Estimated by a model fitted to DFT

At the ML-HSE06 level, Y migration by the vacancy mechanism in HfO2 [Pca21] (polar orthorhombic, on Hf's site, paired with a vacancy of Hf, charge -5) shows a migration energy of 2.91 eV.

At the ML-HSE06 level, the 1NN complex of Cl on the O sublattice with C on the O sublattice in wurtzite ZnO shows a binding energy (positive if they attract) (C_O(+2) + Cl_O(+1) → C_O–Cl_O(+3)) of -0.62 eV.